compound; method; remark; VBO (film relative to the substrate) [eV]
PtGeSe (010)/Bi2Se3 (0001); ML-r2SCAN+rVV10 with HSE06 band edges; -; 0.19
Pa-3 SrN2O6(111) on R-3m CdCl2(0001); ML-r2SCAN+rVV10 with HSE06 band edges; -; -0.96
R-3c ScBO3(10-11) on C2/c Nb2O5(100), fit 2; ML-r2SCAN+rVV10 with HSE06 band edges; -; 0.24
Lu2Sn2O7 (110)/CaCO3 (10-11); ML-r2SCAN+rVV10 with HSE06 band edges; -; 0.03
NdBO3 (100)/Ca2Ta2O7 (110); ML-r2SCAN+rVV10 with HSE06 band edges; 4f levels left out; -1.30
Pnnm FeAs2(101) on Fd-3m Y2Ti2O7(100); ML-r2SCAN+rVV10 with HSE06 band edges; -; 2.89
Fm-3m Na2Te(111) on Pmn21 Cu2CdSiS4(110); ML-r2SCAN+rVV10 with HSE06 band edges; -; 0.06
Fm-3m K2Se(111) on Immm CsS(011); ML-r2SCAN+rVV10 with HSE06 band edges; -; 0.01
SrWO4 (001)/CaZn2P2 (0001); ML-r2SCAN+rVV10 with HSE06 band edges; -; -4.31
ZnCl2 (010)/CsS (101), fit 2; ML-r2SCAN+rVV10 with HSE06 band edges; -; -3.03
Fddd BaAu2P4(011) on P63/mmc WSe2(0001), fit 2; ML-r2SCAN+rVV10 with HSE06 band edges; -; 0.41
Pmc21 AlInN2(010) [wurtzite (10-10)] on P63mc BeO(10-10); ML-r2SCAN+rVV10 with HSE06 band edges; -; 2.38